Properties predicted by machine learning for known or invented materials (not calculations).

formula & space group & theory & result \\
\hline
Au3 Pt1 Te1 V1 Zn6 & P4/mmm, no. 123 & ML-r2SCAN & plasma energy ħω_p 4.14 eV \\
Co1 Fe1 Ir1 Mn1 (1 1 0) surface & F$\bar{4}$3m, no. 216 & ML-r2SCAN & E$_{surf}$ 2.39 J/m^2 \\